Surrogate-model predictions

* Ru(101̄0) [P6₃/mmc]/LiPb(011̄2) [R3̄m]: ML-estimated r2SCAN+rVV10 work of separation 2.6 J m-2
* BaSnF₆(112̄0) [R3̄]/Ga₂O₃(0001) [R3̄c]: ML-estimated r2SCAN+rVV10 work of separation 0.5 J m-2
* ErSb(100) [Fm3̄m]/YGa₂(0001) [P6/mmm]: ML-estimated r2SCAN+rVV10 work of separation 1.8 J m-2
* P4/mmm FePd(101) on F-43m AlP(110): ML-estimated r2SCAN+rVV10 (remark: this method failed a lab check: work of separation) work of separation 2 J m-2